Output of a DFT surrogate for materials that may not exist

ML-r2SCAN meta-GGA gives Ti3AlC in Pmma a predicted band gap of 0.00 eV.
ML-r2SCAN meta-GGA gives rhombohedral intermetallic MnV₃In₂Pt₁₆ in #166 a predicted band gap of 0.00 eV.